Estimated by a model fitted to DFT

| Crystal | Theory | Separation work [J m⁻²] |
|---|---|---|
| tetragonal Ba2ZrS4(001)/tetragonal Ag2ZnSnS4(001) junction | estimated r2SCAN+rVV10 | 0.61 |
| orthorhombic TiSi(210)/rhombohedral Mo3Te4(10-11) junction | estimated r2SCAN+rVV10 | 1.33 |
| cubic Ag(111)/tetragonal NbP(103) junction | estimated r2SCAN+rVV10 | 1.87 |
| cubic PbS(111)/trigonal CaMg2As2(0001) junction | estimated r2SCAN+rVV10 | 0.86 |